Learned estimates of DFT results for materials that may not exist (not first-principles results):

1. Cu (Pm-3n), Sm in dilute solid solution: ML-DFT-r2SCAN heat of solution from its element 1.27 eV